Properties predicted by machine learning for known or invented materials (not calculations):

formula	symmetry	theory	result
Ni2YBaP2	P-3m1	ML-DFT-r2SCAN	bulk modulus K 98 GPa
GeN2Br2	C2/m	ML-r2SCAN+rVV10	electron effective mass 0.56 mₑ
Zn2ScSbO6	R3	ML-DFT-r2SCAN	effective mass of holes 3.8 mₑ
Tl8S7BrO21F8	Pnma	ML-r2SCAN, quasi-harmonic to first order	direction-averaged linear expansion coefficient α_L(300 K) computed with the r2SCAN functional 24.3 ppm/°C